Approximate values from a learned model for possibly hypothetical materials.

With ML-r2SCAN+rVV10, we obtain for MgGe2Se5 (P-1) (at 300 K) a κ_lat without phonon-isotope scattering of 1.98 W m-1 K-1.